Estimated by a model fitted to DFT

Q: What does ML-predicted HSE06 give for a Sn–Nb defect pair (Sn_{Ga}–Nb_{Ga}) in gallium mononitride (GaN)?
A: The binding energy (Nb_{Ga}^•• + Sn_{Ga}^• ⇌ (Nb_{Ga}–Sn_{Ga})^•••, isolated defects minus complex) is -0.86 eV.

Q: What does ML-estimated HSE06 give for a Sr–N defect pair (Sr_{In}–N_{P}) in indium monophosphide (InP)?
A: The binding energy (N_{P}^× + Sr_{In}^• ⇌ (N_{P}–Sr_{In})^•, isolated defects minus complex) is 0.63 eV.

Task: estimate the ML-r2SCAN result for Pd migration by the interstitial mechanism in Sc2O3 [Ia-3] (bixbyite, charge +3).
Answer: migration barrier 1.8 eV

Q: What does ML-HSE06 give for a Ge–Ge defect pair (Ge_{W}–Ge_{W}) in 2H-tungsten(IV) selenide [P63/mmc, No. 194]?
A: The binding energy (Ge_{W}′′ + Ge_{W}′ ⇌ (Ge_{W}–Ge_{W})′′′, isolated defects minus complex) is -0.71 eV.

Q: What does ML-estimated r2SCAN give for migration of the W interstitial in cadmium(II) telluride (CdTe) (q=0)?
A: The migration barrier is 0.94 eV.

Task: estimate the ML-HSE06 result for a K–Fe defect pair (K_{B}–Fe_{B}) in c-boron nitride.
Answer: binding energy (Fe_{B}^× + K_{B}′′ ⇌ (Fe_{B}–K_{B})′′, isolated defects minus complex) 0.57 eV

Task: estimate the surrogate r2SCAN result for diffusion of O-site As via O vacancies in tetragonal tin(II) oxide (q=-1).
Answer: migration barrier 2.22 eV

Q: What does estimated HSE06 give for Re on In's site next to interstitial O in bixbyite In2O3 [Ia-3]?
A: The binding energy (Re_{In}^•• + O_{i}^× ⇌ (Re_{In}–O_{i})^••, isolated defects minus complex) is 1.87 eV.

Q: What does ML-predicted r2SCAN give for diffusion of Si-site Cu via Si vacancies in 4H-carborundum (q=+1)?
A: The migration barrier is 4.17 eV.

Q: What does ML-estimated HSE06 give for a Si–Sc defect pair (Si_{O}–Sc_{Zr}) in monoclinic zirconium(IV) oxide?
A: The binding energy (Sc_{Zr}′ + Si_{O}^•••• ⇌ (Sc_{Zr}–Si_{O})^•••, isolated defects minus complex) is 1.58 eV.

Q: What does ML-HSE06 give for Al on Sn's site next to interstitial Cl in rutile SnO2 [P42/mnm]?
A: The binding energy (neutral pair from neutral constituents, isolated defects minus complex) is 3.18 eV.

Q: What does ML-predicted HSE06 give for a Co–Se defect pair (Co_{i}–Se_{O}) in baddeleyite-type hafnium(IV) oxide (remark: shallow levels aren't counted)?
A: The ε(+1/0) − E_v is 4.06 eV.

Q: What does ML-predicted r2SCAN give for diffusion of O-site Ga via O vacancies in bixbyite yttrium sesquioxide (q=-1)?
A: The migration barrier is 2.71 eV.

Q: What does ML-HSE06 give for Ge on Ce's site next to a vacancy of O in fluorite CeO2?
A: The binding energy (neutral pair from neutral constituents, isolated defects minus complex) is 1.13 eV.

Task: estimate the ML-predicted HSE06 result for a Sn–Ga defect pair (Sn_{Al}–Ga_{Al}) in sapphire (aluminum(III) oxide) (remark: shallow levels aren't counted).
Answer: ε(-1/-3) − E_v 7.68 eV

Q: What does ML-estimated HSE06 give for a Sc–N defect pair (Sc_{Ge}–N_{O}) in hexagonal germanium(IV) oxide?
A: The binding energy (Fermi level at the conduction band minimum, isolated defects minus complex) is -1.3 eV.